cobalt tantalate in P42/mnm; ML-r²SCAN+U; vibrational free energy (600 K): -48 meV/atom